* strontium hafnium iodide SrHfI₆ (R3̄): ML-HSE06 estimated band gap 3.04 eV
* CuAl2O4 (P4122), (110) surface: ML-r2SCAN VBM depth below vacuum 5.60 eV
* palladium rhenium oxide PdReO₃ (C2/m): ML-HSE06 estimated band gap 0.09 eV
* Ba2InPaO6 (Fm-3m), interstitial Ba: ML-r²SCAN with HSE06 band edges (remark: further charges may be stable) (+/0) CTL above the VBM 4.02 eV
* K4SiGeSe6 (Cc): ML-r²SCAN and r²SCAN+rVV10 ε∞ 4.14
* Sc₅Si₃ contact on Si (111), with H segregated at the interface: ML-r²SCAN with HSE06 band edges (remark: this method failed a lab check) Schottky barrier Φn 0.19 eV
* NiInTaSe3 (P21/m), (001) surface: ML-r²SCAN+rVV10 E_vac − EF 4.62 eV
* junction between β-In₀.₅Al₁.₅O₃ and β-Al₁.₂₅In₀.₅Ga₀.₂₅O₃, (010) orientation, at the in-plane lattice constant of β-In₀.₂₅Ga₁.₇₅O₃: an ML model of a dielectric-dependent hybrid with spin–orbit coupling (remark: this method failed a lab check) conduction band offset Ec(β-Al₁.₂₅In₀.₅Ga₀.₂₅O₃) − Ec(β-Al₁.₅In₀.₅O₃) -0.39 eV